## Hf6Zr2Sc8GaIr7 in C2/m, monoclinic
ML-DFT (r2SCAN) results
predicted energy gap: 0.00 eV

## (ClO2)Sc4Pb4OF27 in P1, triclinic
ML-r²SCAN+rVV10 results
predicted energy gap: 2.18 eV

## La3Al5N24 in P2_1, monoclinic
ML-DFT (r2SCAN) results
predicted energy gap: 1.33 eV

## MgZrCo4 in F-43m, cubic
ML-DFT (r2SCAN) results
predicted energy gap: 0.00 eV

## Cs4Sn2S5 in R-3m, rhombohedral
ML-DFT (r2SCAN) results
predicted energy gap: 2.26 eV

## Tb3Zn3Fe6B13 in P2/c, monoclinic
ML-DFT (r2SCAN) results
remark: 4f levels left out
predicted energy gap: 0.00 eV

## BiRh8Ni23 in P4/mmm, tetragonal
ML-DFT (r2SCAN) results
predicted energy gap: 0.00 eV

## LiRb2HgCl5 in Immm
ML-r²SCAN+rVV10 results
predicted energy gap: 2.28 eV